K2ZnSi3O8 [No. 4] / ML-r²SCAN / effective mass of holes 12.7 m₀
ZnGeTeO6 [No. 150] / ML-r²SCAN / bulk modulus B 170 GPa
ordered BaTe0.5S2.5 [No. 36] / ML-r²SCAN / formation enthalpy -1.23 eV atom⁻¹
P63/mmc Sc2O2S(0001) on P63/mmc K3As(0001) / ML-r2SCAN+rVV10 (remark: this method failed a lab check) / ideal work of separation (W_sep) 0.28 J/m²
Sc5Sn3 on top of diamond(100) / ML-r2SCAN with HSE06 band edges (remark: this method failed a lab check) / electron injection barrier 4.03 eV
glassy Zr–Pb–O–N (32.1 at.% Zr, 5.7 at.% Pb, 46.6 at.% O and 15.5 at.% N) / ML-r2SCAN+rVV10 (remark: a learned potential made the glass) / formation energy E_f -2.91 eV atom⁻¹
Al2ReTcAs12W7 [No. 132] / ML-r²SCAN / plasma energy 2.37 eV
C15H14N2O2 [No. 7], chlorine-on-oxygen substitution, growth conditions most conducive to defect formation / ML-r2SCAN+rVV10 with HSE06 band edges (remark: further charges may be stable) / defect formation energy with EF halfway between the VBM and CBM 1.74 eV
Dy2FeCo3 [No. 166] / ML-r²SCAN / shear modulus 33.3 GPa
NaNi2IO6 [No. 31] / ML-HSE06 / predicted energy gap 2.96 eV
V on top of Ge(110) / ML-r2SCAN with HSE06 band edges (remark: this method failed a lab check) / electron injection barrier 0.58 eV
glassy Si–Sr–Y–O–N (24.6 at.% Si, 9 at.% Sr, 7.4 at.% Y, 38.3 at.% O and 20.6 at.% N) / ML-r²SCAN (remark: a learned potential made the glass) / predicted band gap Eg including band-tail states 3.41 eV
bilayer HfBr / ML-r2SCAN+rVV10 (remark: this method failed a lab check) / work of adhesion (Wad) 0.288 J/m²
KSnI3 [Pna21], (012) surface / ML-r2SCAN+rVV10 / E_surf 0.19 J/m²
Zr2O3 [No. 62] / ML-r2SCAN+U (remark: without LO-TO splitting) / highest-frequency Γ mode without LO–TO splitting 615 cm⁻¹
PtIrBr7 [No. 15] / ML-r2SCAN+rVV10 / predicted energy gap 1.04 eV
HfMgGeBi4PdO12 [No. 45] / ML-r²SCAN / formation enthalpy -1.83 eV atom⁻¹
AlP0.9375As0.0625/In0.3125Al0.6875As0.9375P0.0625 heterojunction on In0.0625Ga0.9375As(001) / ML-HSE06+SOC (remark: this method failed a lab check) / VBM of AlAs0.0625P0.9375 relative to In0.3125Al0.6875As0.9375P0.0625 -0.54 eV
Zr2Mg3Sc2 [No. 12] / ML-r²SCAN / plasma energy 2.55 eV
La3BiSe6 [No. 206] / ML-HSE06 / predicted energy gap 2.24 eV
amorphous Hf0.8Zr0.2O1.22N0.52–1L WSe2 interface / ML-r2SCAN with hybrid band edges (remark: a learned potential made the glass; this method failed a lab check) / conduction-edge offset (Hf0.8Zr0.2O1.22N0.52 relative to WSe2) 1.11 eV
Cd0.0625Zn0.9375Se/InP0.125As0.875 heterojunction on GaAs(001) / ML-HSE06+SOC (remark: this method failed a lab check) / VBM of Zn0.9375Cd0.0625Se relative to InAs0.875P0.125 -1.11 eV
LiCa2TcN4 [No. 31] / ML-r²SCAN / shear modulus 30.0 GPa
Mg2CuAg4 [No. 139] / ML-r²SCAN / formation enthalpy -0.07 eV atom⁻¹
CeSn3(221) slab [No. 221] / ML-r²SCAN / WF 3.65 eV
Na3Li3Fe3(AsO4)4 [No. 199] / ML-HSE06, on the structure from r2SCAN+U / optical dielectric constant 2.93
Sc5Ti3Te8 [R-3m] / ML-r²SCAN (remark: without LO-TO splitting) / highest-frequency Γ mode without LO–TO splitting 245 cm⁻¹
GaSb0.5As0.5/In0.125Al0.4375Ga0.4375Sb heterojunction on AlSb(001) / ML-HSE06+SOC (remark: this method failed a lab check) / CBM of In0.125Al0.4375Ga0.4375Sb relative to GaAs0.5Sb0.5 0.84 eV
CuGaSnS4 [No. 74] / ML-r²SCAN / effective mass of holes 0.93 m₀
CaCu2SiTe4 [I-42m] / ML-r²SCAN / r2SCAN high-frequency relative permittivity 8.7
Ba2RaCaSe4 [No. 10] / ML-HSE06 / optical dielectric constant 4.77
Ra8Co8O19 [No. 12] / ML-r²SCAN / formation enthalpy -1.99 eV atom⁻¹